Q: What does ML-DFT-HSE06 give for NaThSbO (P4/nmm)?
A: The predicted electronic band gap is 0.84 eV.

Task: estimate the ML-DFT-r2SCAN result for a dilute Ru solute in Pt (Fm-3m).
Answer: ΔH$_{sol}$ (elemental solute reference) -0.08 eV

Task: estimate the ML-DFT-r2SCAN result for Ca$_{2}$Cu$_{3}$NiTeO$_{7}$F$_{2}$ (11-1) (P2$_{1}$) (from the bulk band edges).
Answer: ionisation energy 5.07 eV

Task: estimate the ML-r²SCAN+rVV10 result for Ba$_{4}$Bi$_{2}$S$_{7}$ (R-3m).
Answer: formation energy per atom -1.68 eV/atom